Estimates, from a fitted model

# ML-estimated refractive index n; ML-estimated formation energy [eV/atom]; ML-estimated Debye temperature [K]
PbMgCl4 = 1.89 -1.7 179
Nd3Sb5Se12 = 3.92 -0.9 195
Na2ZnScF7 (Imma) = 1.41 -3.4 386
CuGa0.87In0.13Se2 = 2.95 -0.57 256
Nd6As3S4Br (#62) = 3.07 -2.1 269
CuZrTe4 = 3.60 -0.59 184
Sr3Zn3Si8O22 = 1.63 -3.0 472
Ta3SF21 = 1.39 -2.9 175
Mn3In2(SiO4)3 = 1.84 -2.6 546
CoKBr3 = 1.82 -1.3 150
GaY15O24 = 1.91 -3.8 498
Ba2BN2Cl = 1.90 -1.7 198
Hg3Fe2Ge3Se12 = 3.16 -0.34 187
Na8BaO5 = 1.72 -1.7 414
CsGaZrO4 = 1.80 -2.9 330
SrSiS3 = 2.13 -1.6 290